Learned estimates of DFT results (not simulated directly):

interface of Ge with In0.375Al0.625As0.25P0.75 on GaSb(001) | ML-HSE06 + spin-orbit coupling (remark: this method failed a lab check) | conduction-band offset (In0.375Al0.625As0.25P0.75 minus Ge): 0.60 eV
interface of Hg0.4375Mg0.5625S0.4375Te0.5625 with In0.1875Al0.125Ga0.6875Sb on GaSb(001) | ML-HSE06 + spin-orbit coupling (remark: this method failed a lab check) | conduction-band offset (In0.1875Al0.125Ga0.6875Sb minus Hg0.4375Mg0.5625S0.4375Te0.5625): 0.37 eV
interface of Al0.1875Ga0.8125As with Al0.5Ga0.5As0.875P0.125 on GaAs(001) | ML-HSE06 + spin-orbit coupling (remark: this method failed a lab check) | conduction-band offset (Al0.5Ga0.5As0.875P0.125 minus Al0.1875Ga0.8125As): 0.17 eV
interface of Zn0.1875Cd0.8125Se with In0.25Al0.75As0.75Sb0.25 on Zn0.125Cd0.875Se(001) | ML-HSE06 + spin-orbit coupling (remark: this method failed a lab check) | conduction-band offset (In0.25Al0.75As0.75Sb0.25 minus Zn0.1875Cd0.8125Se): 0.84 eV
interface of Zn0.5625Cd0.4375Se with InP on Zn0.625Cd0.375Se(001) | ML-HSE06 + spin-orbit coupling (remark: this method failed a lab check) | conduction-band offset (InP minus Zn0.5625Cd0.4375Se): 0.02 eV
interface of In0.625Ga0.375As0.875Sb0.125 with In0.75Al0.25As on GaSb(001) | ML-HSE06 + spin-orbit coupling (remark: this method failed a lab check) | conduction-band offset (In0.75Al0.25As minus In0.625Ga0.375As0.875Sb0.125): 0.28 eV
interface of GaP0.1875Sb0.8125 with In0.25Al0.75As0.125Sb0.875 on GaAs(001) | ML-HSE06 + spin-orbit coupling (remark: this method failed a lab check) | conduction-band offset (In0.25Al0.75As0.125Sb0.875 minus GaP0.1875Sb0.8125): -0.24 eV
interface of In0.5625Ga0.4375As with Al0.125Ga0.875As0.5625Sb0.4375 on In0.8125Al0.1875As(001) | ML-HSE06 + spin-orbit coupling (remark: this method failed a lab check) | conduction-band offset (Al0.125Ga0.875As0.5625Sb0.4375 minus In0.5625Ga0.4375As): 0.48 eV
interface of GaAs0.0625Sb0.9375 with Cd0.0625Mg0.9375Se on InAs(110) | ML-HSE06 + spin-orbit coupling (remark: this method failed a lab check) | conduction-band offset (Cd0.0625Mg0.9375Se minus GaAs0.0625Sb0.9375): 0.14 eV
interface of AlAs0.1875Sb0.8125 with AlAs0.0625Sb0.9375 on InAs(001) | ML-HSE06 + spin-orbit coupling (remark: this method failed a lab check) | conduction-band offset (AlAs0.0625Sb0.9375 minus AlAs0.1875Sb0.8125): 0.07 eV
interface of Ge with In0.625Ga0.375As on In0.05Ga0.95As(001) | ML-HSE06 + spin-orbit coupling (remark: this method failed a lab check) | conduction-band offset (In0.625Ga0.375As minus Ge): -0.40 eV
interface of Cd0.8125Mg0.1875S0.75Se0.25 with Al0.75Ga0.25As0.5Sb0.5 on ZnTe(001) | ML-HSE06 + spin-orbit coupling (remark: this method failed a lab check) | conduction-band offset (Al0.75Ga0.25As0.5Sb0.5 minus Cd0.8125Mg0.1875S0.75Se0.25): 0.83 eV
interface of In0.5Ga0.5As0.8125P0.1875 with In0.6875Al0.3125As0.875Sb0.125 on InP(001) | ML-HSE06 + spin-orbit coupling (remark: this method failed a lab check) | conduction-band offset (In0.6875Al0.3125As0.875Sb0.125 minus In0.5Ga0.5As0.8125P0.1875): 0.15 eV
interface of GaAs0.375Sb0.625 with GaAs on GaAs(001) | ML-HSE06 + spin-orbit coupling (remark: this method failed a lab check) | conduction-band offset (GaAs minus GaAs0.375Sb0.625): -0.19 eV
interface of GaAs with Si on AlAs0.25P0.75(001) | ML-HSE06 + spin-orbit coupling (remark: this method failed a lab check) | conduction-band offset (Si minus GaAs): -0.61 eV
GaAs0.75P0.25/Zn0.75Mg0.25S0.5625Se0.4375 on GaAs(001) | ML-HSE06 + spin-orbit coupling (remark: this method failed a lab check) | conduction-band offset (Zn0.75Mg0.25S0.5625Se0.4375 minus GaAs0.75P0.25): 0.07 eV
MgS0.9375Se0.0625/GaAs on GaAs0.8125Sb0.1875(001) | ML-HSE06 + spin-orbit coupling (remark: this method failed a lab check) | conduction-band offset (GaAs minus MgS0.9375Se0.0625): -0.64 eV
interface of Si0.125Ge0.875 with Si0.9375Ge0.0625 on Si0.25Ge0.75(001) | ML-HSE06 + spin-orbit coupling (remark: this method failed a lab check) | conduction-band offset (Si0.9375Ge0.0625 minus Si0.125Ge0.875): -0.71 eV
interface of Hg0.125Cd0.875S with In0.75Al0.25As0.75Sb0.25 on InP(001) | ML-HSE06 + spin-orbit coupling (remark: this method failed a lab check) | conduction-band offset (In0.75Al0.25As0.75Sb0.25 minus Hg0.125Cd0.875S): 0.30 eV
interface of In0.6875Ga0.3125As0.25P0.75 with GaAs0.0625Sb0.9375 on InP(001) | ML-HSE06 + spin-orbit coupling (remark: this method failed a lab check) | conduction-band offset (GaAs0.0625Sb0.9375 minus In0.6875Ga0.3125As0.25P0.75): 0.56 eV
In0.8125Ga0.1875As/AlAs0.25Sb0.75 on GaAs(001) | ML-HSE06 + spin-orbit coupling (remark: this method failed a lab check) | conduction-band offset (AlAs0.25Sb0.75 minus In0.8125Ga0.1875As): 0.57 eV
interface of Al0.0625Ga0.9375As0.1875P0.8125 with AlP on GaP(001) | ML-HSE06 + spin-orbit coupling (remark: this method failed a lab check) | conduction-band offset (AlP minus Al0.0625Ga0.9375As0.1875P0.8125): -0.58 eV
interface of In0.125Al0.4375Ga0.4375As with In0.5Al0.4375Ga0.0625As on InP(001) | ML-HSE06 + spin-orbit coupling (remark: this method failed a lab check) | conduction-band offset (In0.5Al0.4375Ga0.0625As minus In0.125Al0.4375Ga0.4375As): -0.15 eV
interface of In0.4375Ga0.5625As with In0.875Al0.125As0.5625P0.4375 on InP(001) | ML-HSE06 + spin-orbit coupling (remark: this method failed a lab check) | conduction-band offset (In0.875Al0.125As0.5625P0.4375 minus In0.4375Ga0.5625As): 0.19 eV
interface of MgTe with Cd0.125Mg0.875Te on GaSb(001) | ML-HSE06 + spin-orbit coupling (remark: this method failed a lab check) | conduction-band offset (Cd0.125Mg0.875Te minus MgTe): -0.13 eV
In0.5Ga0.5As/Hg0.125Zn0.875S0.375Te0.625 on GaSb(001) | ML-HSE06 + spin-orbit coupling (remark: this method failed a lab check) | conduction-band offset (Hg0.125Zn0.875S0.375Te0.625 minus In0.5Ga0.5As): 0.77 eV
interface of InAs with Al0.5Ga0.5As0.375Sb0.625 on In0.125Al0.875As(001) | ML-HSE06 + spin-orbit coupling (remark: this method failed a lab check) | conduction-band offset (Al0.5Ga0.5As0.375Sb0.625 minus InAs): 0.98 eV
In0.0625Ga0.9375As0.5P0.5/GaAs0.8125P0.1875 on GaAs(001) | ML-HSE06 + spin-orbit coupling (remark: this method failed a lab check) | conduction-band offset (GaAs0.8125P0.1875 minus In0.0625Ga0.9375As0.5P0.5): -0.11 eV
interface of Si0.46875Ge0.53125 with In0.875Ga0.125P on Ge0.9Sn0.1(001) | ML-HSE06 + spin-orbit coupling (remark: this method failed a lab check) | conduction-band offset (In0.875Ga0.125P minus Si0.46875Ge0.53125): 0.23 eV
interface of In0.4375Ga0.5625As with Zn0.25Cd0.4375Mg0.3125Se on InP(001) | ML-HSE06 + spin-orbit coupling (remark: this method failed a lab check) | conduction-band offset (Zn0.25Cd0.4375Mg0.3125Se minus In0.4375Ga0.5625As): 0.40 eV
interface of In0.0625Al0.6875Ga0.25Sb with GaSb on GaSb(110) | ML-HSE06 + spin-orbit coupling (remark: this method failed a lab check) | conduction-band offset (GaSb minus In0.0625Al0.6875Ga0.25Sb): -0.41 eV
interface of In0.0625Ga0.9375As with AlP on Si0.25Ge0.75(001) | ML-HSE06 + spin-orbit coupling (remark: this method failed a lab check) | conduction-band offset (AlP minus In0.0625Ga0.9375As): -0.29 eV